Compound & Method & Interfacial energy σ [J m-2] \\
\hline
Sm on ZnO(000-1) & ML-r2SCAN meta-GGA & -7.1 \\
Pt5Ga3 on AlGaSb2(001) & ML-r2SCAN meta-GGA & 0.0 \\